# ML estimates (not simulated directly)

When Hf2NbSi3 (space group P-6m2) is calculated with ML-DFT (PBEsol), the modulus of rigidity (G) is 86 GPa.